Surrogate-model predictions

monoclinic hafnium oxide, H interstitial neighboring a Cu interstitial (H$_{i}$–Cu$_{i}$); estimated HSE06; binding energy (positive means attraction) for E$_{F}$ at the CBM 0.15 eV
alpha-Al2O3 (R-3c), As on O's site next to C on Al's site; ML-HSE06; binding energy (positive means attraction) for As$_{O}^{×}$ + C$_{Al}^{•}$ ⇌ (As$_{O}$–C$_{Al}$)$^{•}$ 2.58 eV
wurtzite BeO (P63mc), As on O's site next to Ti on Be's site; ML-HSE06; binding energy (positive means attraction) for As$_{O}^{×}$ + Ti$_{Be}^{••}$ ⇌ (As$_{O}$–Ti$_{Be}$)$^{••}$ 1.14 eV
zincite (zinc oxide), Mn interstitial neighboring Ag replacing Zn (Mn$_{i}$–Ag$_{Zn}$); ML-estimated HSE06; binding energy (positive means attraction) for neutral pair from neutral constituents 2.17 eV
2H-WS2 (P63/mmc), Ti on W's site next to interstitial Ni; surrogate HSE06; binding energy (positive means attraction) for Ti$_{W}$′ + Ni$_{i}^{•}$ ⇌ (Ti$_{W}$–Ni$_{i}$)$^{×}$ 0.92 eV
α-quartz silica, O interstitial neighboring Nb replacing Si (O$_{i}$–Nb$_{Si}$); estimated HSE06; binding energy (positive means attraction) for Nb$_{Si}^{•}$ + O$_{i}$′′ ⇌ (Nb$_{Si}$–O$_{i}$)′ 4.07 eV
zinc-blende ZnSe (F$\bar{4}$3m, No. 216), N replacing Se neighboring Ga replacing Se (NSe–GaSe); ML-estimated HSE06; binding energy (positive means attraction) for neutral pair from neutral constituents 1.55 eV
monoclinic HZO (HfZrO$_{4}$) (Pc, No. 7), Li replacing Zr neighboring Ge replacing Hf (LiZr–GeHf), ordered arrangement of the alloy atoms; ML-HSE06; binding energy (positive means attraction) for Fermi level at the host's own trapped hole's level 0.58 eV
h-boron nitride, Zr replacing B neighboring N on the B site (ZrB–NB); ML-HSE06; binding energy (positive means attraction) for E$_{F}$ at the VBM -0.25 eV
diamond-cubic germanium, Be interstitial neighboring a substitutional B atom (Be$_{i}$–B$_{Ge}$); ML-HSE06; binding energy (positive means attraction) for B$_{Ge}$′ + Be$_{i}^{×}$ ⇌ (B$_{Ge}$–Be$_{i}$)′ 0.42 eV
C (Fd-3m), N on C's site next to Pt on C's site; ML-estimated HSE06; binding energy (positive means attraction) for N$_{C}^{•}$ + Pt$_{C}$′ ⇌ (N$_{C}$–Pt$_{C}$)$^{×}$ 3.58 eV
c-silicon, substitutional Zn atom neighboring a substitutional Au atom (ZnSi–AuSi); ML-predicted HSE06; binding energy (positive means attraction) for E$_{F}$ at the VBM 1.62 eV
hexagonal lanthanum oxide (P$\bar{3}$m1, No. 164), Sr replacing La neighboring Se replacing O (SrLa–SeO); ML-estimated HSE06; binding energy (positive means attraction) for neutral pair from neutral constituents 1.37 eV
wurtzite aluminum nitride (P6$_{3}$mc, No. 186), K replacing Al neighboring Hf replacing Al (KAl–HfAl); ML-predicted HSE06; binding energy (positive means attraction) for Hf$_{Al}^{•}$ + K$_{Al}^{×}$ ⇌ (Hf$_{Al}$–K$_{Al}$)$^{•}$ 0.5 eV
gallium antimonide-I, Sn replacing Ga neighboring Be replacing Ga (SnGa–BeGa); ML-predicted HSE06; binding energy (positive means attraction) for Be$_{Ga}$′ + Sn$_{Ga}^{•}$ ⇌ (Be$_{Ga}$–Sn$_{Ga}$)$^{×}$ 0.25 eV
4H-silicon carbide (P6$_{3}$mc, No. 186), Cl replacing C neighboring Cl replacing C (ClC–ClC); surrogate HSE06; binding energy (positive means attraction) for E$_{F}$ at the VBM -3.21 eV